Compound & Space group & Theory & Result \\
\hline
La$_4$O$_3$V & Pm$\bar{3}$m & ML-r2SCAN & permittivity at 633 nm (ε2) 14 \\
La$_3$CePr$_{20}$N$_{24}$ & P4/mmm & ML-r2SCAN & interband ε2 (0.5 eV) 4.2 \\